| compound | method | remark | result |
|---|---|---|---|
| glassy (Sr0.71Mg0.29)O | an ML model of a learned potential | - | density 4.0 g/cc |
| I-42d CuAlS2(110) on P63/mmc WS2(0001) | ML-r²SCAN+rVV10 | this method failed a lab check | work of separation (WoS) 0.2 J m⁻² |